The following values are all machine-learning estimates of the named functional's results, rather than calculations or measurements. Some random noise has been added.

For Y occupying one Si site and substitutional Sr in adjacent positions in the silicon lattice, ML-HSE06 gives the binding energy (neutral pair relative to its separate neutral parts, positive if bound) as 2.2 eV.
ML-HSE06 pairing energy (isolated neutral defects minus neutral pair, positive if bound) for LaAlO3 with the Ge-on-La substitution sitting right next to Zr at a site normally held by Al: 1.71 eV.
For an added Fe atom on top of the layer in the first coordination shell of an extra Zr atom on the monolayer in monolayer WS2, we find the ML-HSE06 neutral binding energy (referenced to the two isolated neutral defects, positive if pairing is favoured) to be about 2.5 eV.
Entry for an overlayer of Au(001) on lithium niobate-type LiTaO3(10-10) with a sheet density of 6.4e14 C atoms per cm² at the buried interface (remark: not checked against measurements): ML-r2SCAN relaxed work of separation (cost per unit area of detaching the film, with the impurity on the more favourable face) = about 0.2 J/m2.
We consider a defect pair in silicon with a single C interstitial next to an extra Ru atom between lattice sites (remark: all defects neutral), for which the ML-HSE06 defect-defect binding energy is 1.64 eV.
